Surrogate-model predictions

surrogate HSE06 predicts that Fe on In's site next to interstitial Cu in bixbyite In2O3 in Ia-3 has an E_b (positive means attraction) for Fe_{In}[+1] + Cu_{i}[+2] -> (Fe_{In}-Cu_{i})[+3] of 0.14 eV. estimated HSE06 predicts that the Ti-Mo pair (TiW–MoW) in tungstenite (WS2) in P6_3/mmc, No. 194 has an E_b (positive means attraction) for E_F at the CBM of -0.19 eV. ML-estimated HSE06 gives the C-As pair (C_{i}–As_{Si}) in α-quartz SiO2 in P3_221, No. 154 an E_b (positive means attraction) for As_{Si}[-1] + C_{i}[0] -> (As_{Si}-C_{i})[-1] of 2.03 eV. ML-HSE06 predicts that the N-Cr pair (N_{i}–Cr_{i}) in diamond (C) has an E_b (positive means attraction) for neutral pair from neutral constituents of 4.78 eV. ML-estimated HSE06 predicts that Mn on Al's site next to a vacancy of Al in wurtzite AlN in P63mc (remark: shallow levels aren't counted) has an acceptor level (0/-1) above E_v of 1.92 eV. estimated HSE06 predicts that the vacancy-P pair (VSi–PSi) in 3C-SiC in F-43m, No. 216 has an E_b (positive means attraction) for neutral pair from neutral constituents of 1.54 eV. ML-HSE06 predicts that the Ge-Be pair (GeZr–BeZr) in m-ZrO2 has an E_b (positive means attraction) for Fermi level at the host's own trapped hole's level of 0.23 eV. ML-predicted HSE06 gives the N-Ge pair (N_{i}–Ge_{Hf}) in hafnon (HfSiO4) an E_b (positive means attraction) for Ge_{Hf}[-2] + N_{i}[-1] -> (Ge_{Hf}-N_{i})[-3] of 0.1 eV. ML-estimated HSE06 predicts that the vacancy-S pair (VGa–SN) in GaN has an E_b (positive means attraction) for neutral pair from neutral constituents of 4.02 eV. ML-predicted r2SCAN predicts that diffusion of the Br_{N}-V_{N} complex in Si3N4 in P6_3/m, No. 176 (β-phase, charge state +3) has a migration barrier of 4.68 eV. ML-estimated HSE06 predicts that the Mo-Ca pair (MoGa–CaGa) in monoclinic Ga2O3 (remark: shallow levels aren't counted) has a donor level (+1/0) above E_v of 2.44 eV. surrogate HSE06 predicts that the W-C pair (WHf–CO) in m-HfO2 (remark: shallow levels aren't counted) has a transition level (+8/+6) above E_v of 1.33 eV. ML-estimated HSE06 predicts that the Li-Ca pair (Li_{i}–Ca_{Al}) in α-Al2O3 (remark: shallow levels aren't counted) has a donor level (+1/0) above E_v of 0.73 eV. ML-HSE06 gives As on O's site next to Ta on Hf's site in HfZrO4 in Pc (an ordered alloy) (remark: shallow levels aren't counted) a transition level (+4/+2) below E_c of 3.58 eV. ML-HSE06 gives the Nb-Al pair (NbGa–AlGa) in GaAs an E_b (positive means attraction) for Al_{Ga}[0] + Nb_{Ga}[+1] -> (Al_{Ga}-Nb_{Ga})[+1] of 0 eV. estimated HSE06 predicts that the N-Mn pair (N_{i}–Mn_{B}) in zinc blende BN (remark: shallow levels aren't counted) has an acceptor level (0/-1) above E_v of 3.2 eV.